Rough figures, taken from calculations and perturbed at random.

The approximate r2SCAN+rVV10 with HSE06 band edges data give the valence offset (film less substrate) for a film of zircon-type HfSiO$_4$(110) on tetragonal TeO$_2$(101) as about -1.3 eV.
For the segregation energy from the bulk for Sb substituting for Si in plane 3 (site 1, 4 Si neighbors) at the a-Ni$_{0.50}$Si$_{0.50}$/Si interface, sample 3, the approximate r2SCAN (VASP, relaxed) value is -0.55 eV.
Question: For a film of cubic GaSb(110) on cubic InAs(110), what is the conduction offset (film less substrate) in approximate r2SCAN+rVV10 with HSE06 band edges? Answer: 0.43 eV.
In the approximate HSE06+SOC description of the interface of GaN with In$_{0.0625}$Al$_{0.0625}$Ga$_{0.875}$N, pseudomorphic on GaN(10$\bar{1}$0) (remark: this method failed a lab check: barrier for holes), the hole barrier from the first layer into the second is 0.09 eV.
For the hole barrier for the ScCu/α-Ga$_2$O$_3$(0001) contact (remark: this method failed its lab check), the approximate r2SCAN with HSE06 band edges value is 4.5 eV.
The approximate hybrid DFT (HSE06) data give the binding energy (positive if they attract) (between neutral defects) for C on P's site next to Zn on In's site in zinc-blende InP (F-43m) as -0.2 eV.
The entry for B substituting for Si in the amorphous Ti$_{0.33}$(Si,Ge)0.67 film of a contact to Si$_{0.5}$Ge$_{0.5}$ (sample 2, site 10, 6 Ti and 3 Si neighbors) records the approximate r2SCAN (VASP, relaxed, force limit: 0.01) segregation energy from the bulk as -0.33 eV.
Entry for F on O's site next to Si on Ge's site in α-quartz GeO2 (P3121): approximate hybrid DFT (HSE06) binding energy (positive if they attract) (between neutral defects) = about -0.2 eV.
